# Predictions of a model fitted to DFT for materials that may not exist (not calculations)

* PHF4 (space group Pnma): ML-r2SCAN+rVV10 atomic volume 12.5 Å³ per atom
* CsSr₂Ga₃Cu₃ (space group P2/m, No. 10): ML-r2SCAN+rVV10 atomic volume 25.7 Å³ per atom